These calculated values have been blurred a little, so none is exact.

Our approximate DFT-r2SCAN estimate of the minimum energy found with respect to the nearest pair for charge +1 and defect–defect distance 4.74 Å for Ca(La)–V(O) in rhombohedral lanthanum aluminium oxide is 0.12 eV.
Method: approximate DFT-r2SCAN; property: E_seg at the most stable site; structure: In-doped Pd at 550 K; value: about -0.1 eV.
The approximate r2SCAN+rVV10 with HSE06 band edges value of the valence band offset ΔEv (positive if lower in As2Te3) for the cubic InP(110)/monoclinic As2Te3(201) interface is -0.33 eV.
Going by approximate DFT-r2SCAN, the interfacial segregation energy (Ge bulk reference) for O as an interstitial at the interface of GaAs on Ge(110) (1.46×10¹⁴ per cm²) should be about -0.2 eV.
If approximate DFT-HSE06 is used for substitutional Zn on the Si site at the GaP/Si(001) interface (1.69×10¹⁴ atoms/cm²), the resulting interfacial segregation energy (Si bulk reference) is about -0.98 eV.
Approximate DFT-HSE06 binding energy Eb for neutral pair from neutral constituents (> 0 is attractive) for As(Si)–F(i) in α-quartz silicon(IV) oxide (remark: F_i can rearrange into a lower defect): 4.99 eV.
The predicted conduction band offset ΔEc (positive if lower in LaYO3) for the orthorhombic LaInO3(001)/orthorhombic LaYO3(100) interface, using approximate r2SCAN+rVV10 with HSE06 band edges, is about -1.80 eV.
For reference, the approximate r2SCAN+rVV10 with HSE06 band edges conduction band offset ΔEc (positive if lower in ZrSe2) for a MoSSe/ZrSe2 heterobilayer is about 1.18 eV.
Turning to C(O)–Si(Hf) in monoclinic hafnium(IV) oxide, the approximate PBE0 binding energy Eb for C(O) (q = -2) + Si(Hf) (q = 0) → (C(O)-Si(Hf)) (q = -2) (> 0 is attractive) amounts to 1.2 eV.
In the approximate DFT-r2SCAN description of the Na interstitial at the interface between the Si layer and the underlying Si0.75Ge0.25(001) (1.66×10¹⁴ atoms/cm²) (remark: the alloy is an ordered stand-in), the interfacial segregation energy (Si bulk reference) is -0.2 eV.
Q: What is the approximate DFT-HSE06 E_seg (relative to bulk GaN) for Sc in place of Al or Ga at the interface of Al0.25Ga0.75N on GaN(0001) (2.85×10¹⁴ per cm²)? A: about 0.0 eV.
Note on the trigonal Er2O2Se(0001)/rhombohedral GeSb2Te4(0001) interface (remark: 4f levels left out): valence band offset ΔEv (positive if lower in GeSb2Te4) with approximate r2SCAN+rVV10 with HSE06 band edges is -0.3 eV.
